Estimates, from a fitted model

Columns: ML-estimated room-temperature thermal conductivity [W/(m K)]; ML-estimated elastic modulus [GPa]
RbSn2P3S12, 1.31, 25
Zr0.95Y0.05O1.926, 4.67, 220
Zn2Fe3Cu3Se8, 3.53, 55
K2MoF6, 2.11, 37
Ti3SnH2O9, 2.77, 190
Fe4TeP12, 10.8, 290
CaW0.13Mo0.87O4, 3.34, 90
ZnSnAs0.87P1.13, 3.40, 90
CuBi0.8La0.2SCl2, 0.51, 47
Se0.36Te0.64, 1.60, 39
Zr1.12Ir0.98Sb0.45Mg0.45, 5.6, 160
Na6MgCl8, 1.97, 32
Cs2H6PtO6, 1.04, 32
Fe1.96Al0.04F6, 5.1, 69
NaSmSe2, 2.39, 60
K2Mn4Si4S13, 1.62, 40